# Machine-learning estimates for real and hypothetical materials (not calculations)

Within ML-DFT-HSE06, W_La in lanthanum tungsten nitride (LaWN3) (No. 15) (remark: further charges may be stable) is found to have a (+/0) defect level above the top of the valence band of 2.43 eV.
Within ML-r2SCAN with HSE06 band edges, Al on Mg's site in MgSiAsP (Cc) (remark: further charges may be stable) is found to have a (+/0) defect level above the top of the valence band of 1.82 eV.
B_C in C30H30HgN4 (No. 2) was studied in ML-r2SCAN with HSE06 band edges (remark: further charges may be stable), where its (+/0) defect level above the top of the valence band equals 0.41 eV.
Within ML-DD-RSH-CAM, Al_Mg in calcium magnesium arsenide CaMg2As2 (No. 164) (remark: further charges may be stable) is found to have a (+/0) defect level above the top of the valence band of 2.09 eV.
Nb_Hf in Hf2O5Se2Y2 (No. 139) was studied in ML-DD-RSH-CAM (remark: further charges may be stable), where its (+/0) defect level above the top of the valence band equals 1.53 eV.
V_O in FH3Lu4O4 (No. 216) was studied in ML-DD-RSH-CAM (remark: further charges may be stable), where its (+/0) defect level above the top of the valence band equals 4.38 eV.
C_N in GaNOSr (No. 29) was studied in ML-DFT-HSE06 (remark: further charges may be stable), where its (+/0) defect level above the top of the valence band equals 0.74 eV.
Si on Ga's site in AgCd2GaS4 (Pmn21) was studied in ML-DFT-HSE06 (remark: further charges may be stable), where its (+/0) defect level above the top of the valence band equals 2.22 eV.